Learned estimates of DFT results for possibly hypothetical materials (not first-principles results).

According to ML-r²SCAN+U, the TaSnSbO6 (110) surface (space group No. 102) (from the bulk band edges) has an ionization energy of 6.23 eV.